Compound  Symmetry  System  Method  Result
ZnAlGaO4  No. 160  V_O^0 center, O-rich conditions  ML-r2SCAN meta-GGA  defect formation energy 5.14 eV
Ag2MnSe3S  No. 156  -  ML-r2SCAN, quasi-harmonic to first order  mean linear thermal expansion at 300 K by r2SCAN 12.6 10⁻⁶/K